Er3CuGeS7 in P-6m2; ML-r²SCAN; electron mass m* in the basal (ab) plane: 1.0 m_e
tetragonal Cd6GeS8 in #111; ML-HSE06; predicted band gap with SOC: 2.2 eV